Estimated by a model fitted to DFT

* alpha-Al2O3 [R-3c], Li substituting for Al with the Ti-on-Al substitution as its nearest neighbour: ML-HSE06 (remark: shallow levels aren't counted) E_C − ε(0/-1) 7.09 eV